ML-r2SCAN+rVV10 predicts that melt-quenched amorphous AlSiOxNy (Al:Si = 65:35, O:N = 18:82) (remark: a learned potential made the glass) has a formation energy of -1.6 eV/atom. ML-r2SCAN meta-GGA predicts that the Ru34SiO2(0001) surface [#164] has a surface energy of 1.0 J/m². ML-r2SCAN+rVV10 predicts that C14H8CuN4S2 [C2/c] has a mean electron mass of 20 electron masses. ML-r2SCAN meta-GGA predicts that the V2TiSrO8(10-1) surface [#15] (from the bulk band edges) has an ionization potential of 8.2 eV. ML-r2SCAN meta-GGA gives the GaMgTi2(111) surface [#123] a work function of 4.2 eV. ML-r2SCAN+rVV10 gives a neutral aluminum-site vacancy (V(Al)) in aluminium arsenide (AlAs) [#216] (Al-rich) a defect formation energy of 4.7 eV. ML-r2SCAN meta-GGA gives Mg15Y [#156] a shear modulus of 21 GPa. ML-r2SCAN+U, with HSE06's ε∞ predicts that Lu2As2O7 [Cm] has a static permittivity of 9. ML-r2SCAN+rVV10 gives amorphous In46Ge27S19Zn8 oxide (remark: a learned potential made the glass) a Young's modulus of 78 GPa. ML-r2SCAN meta-GGA predicts that amorphous SiO2/HfO2 with an oxide layer of 75% Tb and 25% Ce (remark: a learned potential made the glass; this method failed a lab check; the HfO2 is largely crystalline) has a threshold shift of -0.45 V. ML-r2SCAN meta-GGA gives USr3C3 [#140] a shear modulus of 28 GPa. ML-r2SCAN meta-GGA gives Mn2CoAl [F-43m] an energy of formation of -0.3 eV per atom.